Rough figures, taken from calculations and perturbed at random

- monoclinic hafnium oxide in P21/c, #14, H_i-Sr_Hf associate: approximate HSE06 (remark: the host may rearrange around Sr_Hf–H_i(+2); a lower state of Sr_Hf–H_i(+2) may be missing; the host may rearrange around Sr_Hf–H_i(+1)) (+2/+1) CTL above the VBM -0.07 eV
- ZnTe in F-43m, La migration by the interstitial mechanism, zinc-blende, charge +3: approximate HSE06 (remark: The r2SCAN search in the smaller supercell gave a path whose top lies 0.3 eV above this path's highest saddle in that same cell) migration energy (E_m) for three-dimensional transport 0.5 eV
- alpha-quartz silica, C_O-B_Si associate: approximate HSE06 binding energy of the complex (B_Si (q = -1) + C_O (q = +2) -> (B_Si-C_O) (q = +1), positive if bound) 5.1 eV
- gallium antimonide in F-43m, #216, interstitial Br diffusion, zinc-blende, charge state -1: approximate r²SCAN (remark: In r2SCAN, at the highest saddle, a mostly filled level lies 0.26 eV above the host's conduction edge, so with that method's gap the defect may not hold this charge there) migration energy (E_m) for three-dimensional transport 1.17 eV
- boron nitride in F-43m, #216, Vac_B-Si_B associate: approximate HSE06 binding energy of the complex (Si_B (q = +1) + Vac_B (q = 0) -> (Si_B-Vac_B) (q = +1), positive if bound) 0.02 eV
- alpha-gallium nitride, Vac_Ga-Fe_Ga associate: approximate HSE06 binding energy of the complex (Fe_Ga (q = 0) + Vac_Ga (q = 0) -> (Fe_Ga-Vac_Ga) (q = 0), positive if bound) 0.27 eV
- wurtzite AlN in P63mc, B on Al's site next to a vacancy of Al: approximate HSE06 (remark: B_Al–v_Al can rearrange into a lower defect) (-2/-3) CTL above the VBM 2.86 eV
- θ-alumina in C2/m, #12, Vac_Al-Mg_Al associate: approximate HSE06 (remark: Mg_Al–v_Al can rearrange into a lower defect) binding energy of the complex (Mg_Al (q = -1) + Vac_Al (q = -1) -> (Mg_Al-Vac_Al) (q = -2), positive if bound) -0.49 eV
- 4H-silicon carbide, Vac_C-Cl_C associate: approximate HSE06 (remark: Cl_C–v_C(0) has rearranged away from the named sites; Cl_C–v_C(-1) has rearranged away from the named sites) (0/-1) CTL above the VBM 2.71 eV
- germanium-I, P_Ge-Al_Ge associate: approximate HSE06 binding energy of the complex (Al_Ge (q = -1) + P_Ge (q = +1) -> (Al_Ge-P_Ge) (q = 0), positive if bound) 0.58 eV
- monoclinic zirconia in P21/c, #14, Sc_Zr-N_O associate: approximate HSE06 (+1/-2) CTL above the VBM 2.25 eV
- c-indium oxide, N_O-Al_In associate: approximate HSE06 (remark: the host may rearrange around Al_In–N_O(+5); Al_In–N_O(+5) may not be converged) binding energy of the complex (Al_In (q = +1) + N_O (q = +4) -> (Al_In-N_O) (q = +5), positive if bound) 0.86 eV
- rhombohedral lanthanum aluminate in R-3c, #167, Sr_La-F_O associate: approximate HSE06 binding energy of the complex (F_O (q = +1) + Sr_La (q = -1) -> (F_O-Sr_La) (q = 0), positive if bound) 0.34 eV
- zinc-blende ZnSe in F-43m, #216, Vac_Se-In_Zn associate: approximate HSE06 binding energy of the complex (E_F at the VBM, positive if bound) -1.02 eV
- HZO in Pc, #7, Y_Hf-Al_Zr associate, atomically ordered alloy: approximate HSE06 (remark: the host may rearrange around Al_Zr–Y_Hf(+1); the host may rearrange around Al_Zr(+1)) binding energy of the complex (Al_Zr (q = +1) + Y_Hf (q = 0) -> (Al_Zr-Y_Hf) (q = +1), positive if bound) 1.03 eV
- sinoite (disilicon dinitride oxide), H_i defect: approximate HSE06 (+1/-1) CTL above the VBM 4 eV